ML-r2SCAN with HSE06 band edges gives Zr replacing Lu in TaLuO4 (#13) (under the most favorable growth conditions for the defect) (remark: further charges may be stable) an E_form (EF at midgap) of -1.2 eV.
an ML model of a dielectric-dependent hybrid with spin–orbit coupling predicts that PbHf0.75Ge0.25O3/SrHfO3 on Sr0.5Pb0.5Zr0.5Sn0.5O3(001) (remark: this method failed a lab check) has a CBO (SrHfO3 relative to PbHf0.75Ge0.25O3) of 1.9 eV.
ML-r2SCAN gives YGaO3 (R-3c) an effective mass of holes of 1.6 mₑ.
an ML model of the study of a defect (r2SCAN, against HSE06's band edges, with one trapped carrier's self-interaction removed) predicts that Sb replacing Se in GeSiSe4 (#82) (remark: further charges may be stable) has a defect formation energy at mid-gap under the most favorable growth conditions of 1.5 eV.
ML-r2SCAN+rVV10 with HSE06 band edges predicts that trigonal GeO2(10-11) contacted by Mo2GaC(0001) (remark: this method failed a lab check) has a Schottky barrier height for electrons of 0.5 eV.
ML-HSE06 predicts that SnSiSe3 (#12) has an estimated bandgap of 1.3 eV.
ML-r2SCAN+rVV10 with HSE06 band edges gives Ni(111)/monolayer MoTe2 (remark: this method failed a lab check) a Schottky barrier height for electrons of 0.7 eV.
ML-r2SCAN+rVV10 predicts that Al4CO4(110) grown on MoSi2(001) (remark: this method failed a lab check) has a separation work of 1.3 J/m².
ML-HSE06 with spin–orbit coupling predicts that the InAlN (31.25% In)/AlAs interface, pseudomorphic on GaN(0001) (remark: this method failed a lab check) has a VBO (In0.3125Al0.6875N relative to AlAs) of -0.5 eV.
ML-r2SCAN predicts that cobalt containing dissolved lithium at 650 kelvin has a free energy of grain boundary segregation of -0.2 eV.
ML-r2SCAN gives InNi2Ba2 (#55) a plasma frequency ωp of 2.3 eV.
ML-r2SCAN gives Bi22Ni3Se8 (#12) a modulus of rigidity of 13 GPa.
ML-r2SCAN gives Zn2SrBaSi2 (#99) (remark: without LO-TO splitting) a highest-frequency Γ mode without LO–TO splitting of 281 1/cm.
ML-r2SCAN+rVV10 gives double-layer CdPTe3 (remark: this method failed a lab check) an interfacial work of separation of 0.27 J/m².
ML-DD-RSH-CAM gives a Te-site vacancy in ZnBe2PoTe4 (#5) (remark: further charges may be stable) an ε(+/0) − Ev of 0.6 eV.
ML-r2SCAN+rVV10 with HSE06 band edges predicts that NbS2/monolayer phosphorene (remark: this method failed a lab check) has a Schottky barrier height for electrons of 1.3 eV.
ML-HSE06 gives Sn2TeSeS (#11) an estimated bandgap of 0.0 eV.
ML-HSE06 predicts that BiPdCoZr2RbSb2 (#156) has an estimated bandgap of 0.0 eV.
ML-r2SCAN+rVV10 predicts that Bi(0001)/monolayer ZrSe2 has an unrelaxed work of separation W_sep of 0.3 J/m².
ML-r2SCAN gives a-ZrO2 with a CuRu overlayer (remark: a learned potential made the glass; this method failed a lab check) a gate electrode EWF of 4.2 eV.
ML-r2SCAN+rVV10 with HSE06 band edges gives AlAsO4(01-12)/NaInSe2(10-14) a VBO (AlAsO4 relative to NaInSe2) of -2.9 eV.
ML-r2SCAN+rVV10 gives CuCrO2(1-102) grown on Cu2CdGeTe4(001) (remark: this method failed a lab check) a separation work of 0.7 J/m².
ML-r2SCAN+rVV10 gives Pd5ZnAl2 (Pbam) a compression modulus of 182 GPa.
ML-r2SCAN+rVV10 predicts that double-layer HgBi2S4 (remark: this method failed a lab check) has an interfacial work of separation of 0.50 J/m².